Estimated by a model fitted to DFT

* P-62m TaN(10-11) on Fd-3m Si(110): ML-r²SCAN+rVV10 (remark: this method failed a lab check: work of separation) ideal work of separation (W_sep) 2.77 J m⁻²
* Cmcm NbB(001) on P-6m2 NbN(10-11): ML-r²SCAN+rVV10 ideal work of separation (W_sep) 3.79 J m⁻²
* P4/nmm ZrS(001) on I4/m Ta4N5(001): ML-r²SCAN+rVV10 ideal work of separation (W_sep) 1.21 J m⁻²
* PdCu₃(110) covered by TiB₂(10-12): ML-r²SCAN+rVV10 ideal work of separation (W_sep) 3.82 J m⁻²
* orthorhombic perovskite-type LaInO₃(001)–Sr(001) interface: ML-r²SCAN+rVV10 (remark: this method failed a lab check: a work of adhesion's change between two substrates) separation work 1.82 J m⁻²
* Fm-3m Co2FeAl(110) on P4/nmm Ta2Se(001): ML-r²SCAN+rVV10 ideal work of separation (W_sep) 1.07 J m⁻²
* Pm-3m ZrRh3(110) on P42/mnm MnF2(100): ML-r²SCAN+rVV10 (remark: this method failed a lab check: work of separation) ideal work of separation (W_sep) 1.57 J m⁻²
* 4H SiC(10-10) on Pnnm FeAs2(010): ML-r²SCAN+rVV10 ideal work of separation (W_sep) 2.42 J m⁻²
* CrN(100) covered by ScPt₃(110): ML-r²SCAN+rVV10 (remark: this method failed a lab check: work of separation) ideal work of separation (W_sep) 2.84 J m⁻²
* hexagonal Co(0001) covered by MgCu₂(111): ML-r²SCAN+rVV10 ideal work of separation (W_sep) 3.54 J m⁻²
* P6222 NbGe2(0001) on Fm-3m Na2Se(111): ML-r²SCAN+rVV10 (remark: this method failed a lab check: work of separation) ideal work of separation (W_sep) 0.95 J m⁻²
* RbErO₂(10-14) covered by Ti₂InN(0001): ML-r²SCAN+rVV10 (remark: this method failed a lab check: work of separation) ideal work of separation (W_sep) 1.53 J m⁻²